Task: estimate the ML-r²SCAN+D3 result for amorphous Te<sub>61</sub>Ge<sub>23</sub>Sb<sub>10</sub>Ga<sub>6</sub> (remark: a learned potential made the glass).
Answer: predicted gap without tail states 0.96 eV

Task: estimate the ML model of a dielectric-dependent hybrid + SOC result for the β-Al<sub>0.25</sub>In<sub>0.5</sub>Ga<sub>1.25</sub>O<sub>3</sub>/β-(In<sub>x</sub>Ga<sub>1−x</sub>)<sub>2</sub>O<sub>3</sub> (x = 0.25) interface on β-Al<sub>0.75</sub>In<sub>0.25</sub>GaO<sub>3</sub>(001) (remark: this method failed a lab check).
Answer: electron barrier from the first layer into the second -0.15 eV

Task: estimate the ML-r²SCAN+rVV10 result for Y3InSiGe3S12 in P63mc (temperature: 300).
Answer: mean lattice thermal conductivity with one isotope of each element at 300 K by the Boltzmann equation in r2SCAN 1.33 W/(m K)

Task: estimate the ML-hybrid DFT (HSE06) result for Br on Se's site in Ti2Al3InSe10 in C2/m (remark: further charges may be stable).
Answer: transition level above valence band (+1/0) 0.92 eV

Task: estimate the ML-DFT (r2SCAN) result for amorphous SiO2/HfO2 with an oxide layer of 75% Nb and 25% Gd (remark: a learned potential made the glass; this method failed a lab check; the HfO2 is largely crystalline).
Answer: threshold shift -0.186 V

Task: estimate the ML-DFT (r2SCAN) result for amorphous Fe<sub>62</sub>Sn<sub>25</sub>P<sub>13</sub> (remark: a learned potential made the glass; the modulus is about 15% above a fully relaxed glass's).
Answer: Young's modulus 91 GPa

Task: estimate the ML-DFT (r2SCAN) result for Na<sub>3</sub>LiMg<sub>4</sub>Al<sub>2</sub>(PO<sub>4</sub>)<sub>6</sub> in #5.
Answer: predicted band gap 5.98 eV

Q: What does ML-DFT (r2SCAN) give for La<sub>5</sub>Pb<sub>3</sub>P in #193?
A: The shear modulus is 30.5 GPa.

Q: What does ML-RPBE give for LiIrGe<sub>2</sub>(110) surface in #225?
A: The adsorption energy of CO by RPBE is -1.01 eV.

Task: estimate the ML-hybrid DFT (HSE06) result for KLiTiO<sub>2</sub>(O<sub>2</sub>) in #15.
Answer: predicted band gap 4.95 eV

Q: What does ML-DFT (r2SCAN) give for Sr<sub>3</sub>Ti<sub>2</sub>Ge<sub>4</sub> in #12?
A: The bulk modulus is 54 GPa.

Q: What does ML-DFT (r2SCAN) give for Li<sub>12</sub>Ta<sub>4</sub>TiCu<sub>3</sub>Ru<sub>4</sub> in #146?
A: The plasma frequency is 2.74 eV.